ML estimates for possibly hypothetical materials (not simulated directly)

Fm-3m Au(111) on C2/m BaBiO3(010) | ML-r2SCAN+rVV10 with HSE06 band edges (remark: this method failed a lab check) | n-type SBH: 0.09 eV
CrAgSi₂ in #123 | ML-r2SCAN | plasma energy: 4.55 eV